Values estimated by a neural network for possibly hypothetical materials:

We ran ML-HSE06 on the (001) surface of Mg3MnTe4 in P-4m2 (from the bulk band edges) and found that its ionization energy is 7.23 eV.

We ran ML-HSE06 on the orthorhombic Zr(SeO3)2 (110) surface in Cmcm, No. 63 (from the bulk band edges) and found that its ionization energy is 8.16 eV.